Estimated by a model fitted to DFT

Ta (100) grown on Mo3Al2C (110) by ML-estimated r²SCAN+rVV10 => work of separation 4.76 J/m2
RbF (100) grown on FeS2 (100) by ML-estimated r²SCAN+rVV10 => work of separation 0.34 J/m2
Ni (100) grown on SrMg2Bi2 (10-11) by ML-estimated r²SCAN+rVV10 (remark: this method failed a lab check: work of separation) => work of separation 1.79 J/m2
LaMg (100) grown on ScN (100) by ML-estimated r²SCAN+rVV10 (remark: this method failed a lab check: work of separation) => work of separation 1.12 J/m2
rock salt-type VC (110)/Sr (001) interface by ML-estimated r²SCAN+rVV10 (remark: this method has passed no lab check, and failed one on pairs that react) => work of separation 2.46 J/m2
P4/mmm TaRu(110) on Pmc21 InGaN2(010) [wurtzite (10-10)] by ML-estimated r²SCAN+rVV10 (remark: this method failed a lab check: work of separation) => work of separation 3.47 J/m2
P-3m1 HfTe2(0001) on Pm-3m Ti3InN(111) by ML-estimated r²SCAN+rVV10 => work of separation 1.13 J/m2
NbAu2 (10-10) grown on Na3Sb (10-10) by ML-estimated r²SCAN+rVV10 (remark: this method failed a lab check: work of separation) => work of separation 1.61 J/m2
MgSe (100) grown on Ba2NF (10-14) by ML-estimated r²SCAN+rVV10 => work of separation 1.03 J/m2
R-3m PdCoO2(0001) on Fm-3m PbSe(111) by ML-estimated r²SCAN+rVV10 (remark: this method failed a lab check: work of separation) => work of separation 2.2 J/m2
Al (110) grown on BaGeF6 (10-10) by ML-estimated r²SCAN+rVV10 (remark: this method failed a lab check: work of separation) => work of separation 0.41 J/m2
TaGe2 (10-10) grown on Fe (110) by ML-estimated r²SCAN+rVV10 => work of separation 3.54 J/m2
B-terminated CuAl2-type Ta2B (001)/Rh (001) interface by ML-estimated r²SCAN+rVV10 (remark: this method has passed no lab check, and failed one on pairs that react) => work of separation 5.63 J/m2
P63/mmc Ti2AlN(0001) on P63/mmc SrAgP(0001) by ML-estimated r²SCAN+rVV10 (remark: this method failed a lab check: work of separation) => work of separation 2.93 J/m2
Pnma MgB4(100) on Fd-3m C(111) by ML-estimated r²SCAN+rVV10 => work of separation 3.71 J/m2
ZrNi3 (0001) grown on SrF2 (111) by ML-estimated r²SCAN+rVV10 (remark: this method failed a lab check: work of separation) => work of separation 0.75 J/m2